Task: estimate the ML-r²SCAN+rVV10 with HSE06 band edges result for F-43m ZnS(110) on P42/mnm RuIn3(100).
Answer: Ev(ZnS) - Ev(RuIn3) -1.66 eV